{"compound": "La₁₀Ga₃Sb₃", "space_group": "P6̄2m", "system": "(0001) slab", "method": "ML-RPBE", "CO adsorption energy (RPBE) [eV]": -2.26}
{"compound": "ZnSnP₂", "space_group": "I4̄2d", "system": "(001) slab", "method": "an ML model of the study of adsorption in HSE06 (starting from r2SCAN+rVV10's structures)", "oxygen adsorption energy calculated with the HSE06 hybrid functional [eV]": 0.28}
{"compound": "Ag₄TiO₄", "space_group": "P1̄", "system": "(011) slab", "method": "an ML model of the study of adsorption in HSE06 (starting from r2SCAN's structures)", "hydrogen adsorption energy calculated with the HSE06 hybrid functional [eV]": -0.40}
{"compound": "CaAu₄Ge₂", "space_group": "P4/ncc", "system": "(001) slab", "method": "an ML model of the study of adsorption in HSE06 (starting from r2SCAN+rVV10's structures)", "oxygen adsorption energy calculated with the HSE06 hybrid functional [eV]": 0.80}
{"compound": "LuInAs₂", "space_group": "P6₃mc", "system": "(101̄0) slab", "method": "ML-RPBE", "ΔE_N (RPBE) [eV]": 0.93}
{"compound": "Mo₃O₄(OH)₂", "space_group": "R3̄m", "system": "(0001) slab", "method": "ML-r2SCAN", "E_ads of CH₃ (r2SCAN) [eV]": 1.27}
{"compound": "Sc₂Mg₅N", "space_group": "R3̄m", "system": "(0001) slab", "method": "an ML model of the study of adsorption in HSE06+D4 (starting from r2SCAN+rVV10's structures)", "CO adsorption energy (HSE06+D4) [eV]": -0.76}
{"compound": "Ti₆AlSb₂", "space_group": "P6̄2m", "system": "(112̄1) slab", "method": "an ML model of the study of adsorption in HSE06+D4 (starting from r2SCAN's structures)", "CO adsorption energy (HSE06+D4) [eV]": -3.49}
{"compound": "Al₂SiS", "space_group": "I4̄2d", "system": "(110) slab", "method": "an ML model of the study of adsorption in HSE06 (starting from r2SCAN+rVV10's structures)", "sulfur adsorption energy calculated with the HSE06 hybrid functional [eV]": -0.89}
{"compound": "Ti3Hf7O20", "space_group": "Cmmm", "system": "(131) surface", "method": "an ML model of the study of adsorption in HSE06 (starting from r2SCAN+rVV10's structures)", "hydrogen adsorption energy calculated with the HSE06 hybrid functional [eV]": -0.15}
{"compound": "Pb₂TiS₄", "space_group": "Pbam", "system": "(041) slab", "method": "ML-r2SCAN", "energy of oxygen adsorption with the regularized-restored SCAN (r²SCAN) functional [eV]": 1.30}
{"compound": "Cs₅SnP₃", "space_group": "C2/m", "system": "(312̄) slab", "method": "ML-RPBE", "ΔE_O (RPBE) [eV]": -0.35}